ML-PBEsol predicts that rhombohedral indium zirconium tantalum nitride (InZrTaN4) (R3m, no. 160) has a bulk modulus of 215 GPa.

ML-r2SCAN predicts that Al6MnSi5 (Immm) has a bulk modulus of 99 GPa.